Properties predicted by machine learning for materials that may not exist (not first-principles results):

1. n = 2 Ruddlesden–Popper phase SrPr₂Al₂O₇: ML-r2SCAN+rVV10, without spin-orbit coupling, averaged at 300 K, over all directions mean hole mass 1.74 mₑ
2. Sr₄Ga₂Sb₂S₃ (space group R-3m, No. 166): ML-DFT-r2SCAN predicted band gap 0.38 eV